Estimated by a model fitted to DFT

## FeB (210) on top of ScSb (100)
ML-estimated r2SCAN+rVV10 results
work of separation (WoS): 1.97 J m⁻²

## Cu (111) on top of MgPdF<sub>6</sub> (0001)
ML-estimated r2SCAN+rVV10 results
remark: this method failed a lab check: work of separation
work of separation (WoS): 2.47 J m⁻²

## Ca (111) on a Sr-terminated orthorhombic perovskite-type SrZrO<sub>3</sub> (010) substrate
ML-estimated r2SCAN+rVV10 results
remark: this method failed a lab check: a work of adhesion's change between two substrates
interfacial cleavage energy: 0.83 J m⁻²

## Fm-3m Al(111) on Pm-3m RuAl(100)
ML-estimated r2SCAN+rVV10 results
work of separation (WoS): 6.27 J m⁻²

## SrPd<sub>5</sub> (10-10) on top of SrMoO<sub>4</sub> (101)
ML-estimated r2SCAN+rVV10 results
remark: this method failed a lab check: work of separation
work of separation (WoS): 0.85 J m⁻²

## Cu<sub>2</sub>CdSiTe<sub>4</sub> (001) on top of AuBr (001)
ML-estimated r2SCAN+rVV10 results
work of separation (WoS): 0.34 J m⁻²

## Bi<sub>2</sub>S<sub>3</sub> (100) on top of ZnSnP<sub>2</sub> (110)
ML-estimated r2SCAN+rVV10 results
work of separation (WoS): 0.49 J m⁻²

## Ga (010) on an orthorhombic perovskite-type SrHfO<sub>3</sub> (001) substrate
ML-estimated r2SCAN+rVV10 results
remark: this method failed a lab check: a work of adhesion's change between two substrates
interfacial cleavage energy: 1.18 J m⁻²

## BaS (100) on top of CaF<sub>2</sub> (111)
ML-estimated r2SCAN+rVV10 results
work of separation (WoS): 0.39 J m⁻²

## AlInAs<sub>2</sub> (112) [zincblende (110)] on top of AlInP<sub>2</sub> (100) [zincblende (110)]
ML-estimated r2SCAN+rVV10 results
work of separation (WoS): 1.93 J m⁻²

## Fd-3m YNi2(111) on P63/mmc Tc(0001)
ML-estimated r2SCAN+rVV10 results
work of separation (WoS): 3.63 J m⁻²

## TiIr<sub>3</sub> (110) on top of IrO<sub>2</sub> (101)
ML-estimated r2SCAN+rVV10 results
work of separation (WoS): 3.98 J m⁻²